Machine-learning estimates, not calculations

[ML-estimated r²SCAN+rVV10] Fd-3m LiGa(111) on I4/mmm OsAl2(001) (remark: this method failed a lab check: work of separation): interface separation energy = 1.53 J/m²
[ML-estimated r²SCAN+rVV10] perovskite NdGaO3(001) deposited on cubic CdF2(110): interface separation energy = 1.72 J/m²
[ML-estimated r²SCAN+rVV10] orthorhombic perovskite LaCrO3(110) deposited on monoclinic Ta2O5(100): interface separation energy = 1.9 J/m²
[ML-estimated r²SCAN+rVV10] Fm-3m Co2FeAl(110) on P4/nmm BaZrN2(001) (remark: this method failed a lab check: work of separation): interface separation energy = 1.04 J/m²
[ML-estimated r²SCAN+rVV10] cubic PbTe(110) deposited on rhombohedral CuGaO2(01-12): interface separation energy = 0.54 J/m²
[ML-estimated r²SCAN+rVV10] cubic LaSb(100) deposited on hexagonal Tc(0001): interface separation energy = 2.35 J/m²
[ML-estimated r²SCAN+rVV10] interface between Os(0001) and KCl(001) (rock salt structure) (remark: this method failed a lab check: a work of adhesion's change between two substrates): work of interfacial separation per unit area = 0.43 J/m²
[ML-estimated r²SCAN+rVV10] tetragonal Pd4S(100) deposited on rhombohedral CdCl2(0001) (remark: this method failed a lab check: work of separation): interface separation energy = 0.52 J/m²
[ML-estimated r²SCAN+rVV10] CaCu5-type ThIr5(11-21) deposited on orthorhombic Pt2Ge3(201): interface separation energy = 3.59 J/m²
[ML-estimated r²SCAN+rVV10] hexagonal LaSeF(0001) deposited on 3R-CuCrO2(1-102): interface separation energy = 0.93 J/m²
[ML-estimated r²SCAN+rVV10] orthorhombic Cu2SnTe3(010) deposited on cubic CeO2(110) (remark: this method failed a lab check: work of separation): interface separation energy = 0.44 J/m²
[ML-estimated r²SCAN+rVV10] Fd-3m Si(110) on Fm-3m KF(100): interface separation energy = 0.42 J/m²
[ML-estimated r²SCAN+rVV10] rhombohedral Bi(01-15) deposited on trigonal CaCd2As2(0001) (remark: this method failed a lab check: work of separation): interface separation energy = 0.53 J/m²
[ML-estimated r²SCAN+rVV10] CuAu(101) on TiO2(001) (brookite structure) (remark: this method failed a lab check: a work of adhesion's change between two substrates): work of interfacial separation per unit area = 0.81 J/m²
[ML-estimated r²SCAN+rVV10] rhombohedral KPrTe2(10-14) deposited on hexagonal BaNiO3(11-20): interface separation energy = 1.2 J/m²
[ML-estimated r²SCAN+rVV10] tetragonal TiAl(101) deposited on hexagonal Dy(10-11): interface separation energy = 2.64 J/m²